# ML estimates for materials that may not exist

ML-HSE06 gives K3O4Zr (space group #121) a high-frequency dielectric constant ε∞ of 2.52.

ML-r2SCAN predicts that FLi2O10ScSi4 (space group #87) has a high-frequency dielectric constant ε∞ of 2.49.

ML-r2SCAN predicts that FO2Ta (space group #74) has an ε∞ (r2SCAN) of 4.03.

ML-r2SCAN gives Mg7CdO8 (space group P4/mmm) an ε∞ (r2SCAN) of 3.32.